A fitted model's guesses for real and hypothetical materials (not first-principles results).

[ML-DFT (r2SCAN)] GeLaSe3 in #14: mh = 1.0 m_0
[ML-DFT (r2SCAN)] IrNi4Ti5 in #123, Vac_{Ni}^×, Ni-rich regime: E_f = 1.5 eV
[ML-r2SCAN+rVV10] a-W-O-N (N/(N+O) = 0.67) (remark: a learned potential made the glass): dens. = 8.9 g/cc
[ML-r2SCAN+rVV10 with HSE06 band edges] Bi2O5Se in #39, Cl_{O} (remark: further charges may be stable): acceptor level (0/-) above Ev = 2.6 eV
[ML-DFT (r2SCAN)] Au6Mn4O2Sn5Zn15 in #2: estimated bandgap = 0.0 eV
[ML-DFT (r2SCAN)] crystalline Mo3AlN4 on amorphous SiO2 (remark: a learned potential made the glass; this method failed a lab check): effective gate work function φm,eff = 3.6 eV
[ML-HSE06 on a learned potential's paths] Sc4In6Si3W4Se18 in C2/m, Sc migration by the vacancy mechanism, charge: 3, path: the easiest: migration energy barrier = 1.5 eV
[ML-DFT (r2SCAN)] Fe3NbSi2(0001) in #164: vacuum work function = 4.2 eV
[ML-HSE06 with spin–orbit coupling] In0.125Al0.8125Ga0.0625As0.125P0.875/Al0.75Ga0.25As0.3125Sb0.6875 heterostructure (substrate: In0.0625Ga0.9375As(001)) (remark: this method failed a lab check): conduction band step from In0.125Al0.8125Ga0.0625As0.125P0.875 to Al0.75Ga0.25As0.3125Sb0.6875 = 0.3 eV
[ML-r2SCAN with HSE06 band edges] interface between K and c-BN(110) (remark: this method failed a lab check): Schottky barrier Φn = 1.2 eV
[ML-r2SCAN+rVV10] AuBi2 in #166, pair of Bi_Au and Au_Bi antisite defects, charge: 0: swap energy ΔE_swap for two nearby atoms = 1.0 eV
[ML-r2SCAN on a learned potential's paths] Ga in #194, Ga diffusion via vacancies, path: the easiest: migration energy barrier = 0.2 eV
[ML-DFT (r2SCAN)] C2Mo2Ta in #87: E_form = -0.3 eV atom⁻¹
[ML-r2SCAN+rVV10 with HSE06 band edges] Pm-3m BaZrO3(100) on P42/mnm SnO2(100): valence band step from SnO2 to BaZrO3 = 1.0 eV
[ML-hybrid DFT (HSE06)] ordered Ti0.75Zr0.25O2 in #21: ε∞ = 4.9
[ML-DFT (r2SCAN)] Mg9S17Sr6 in #6: bulk modulus B = 53 GPa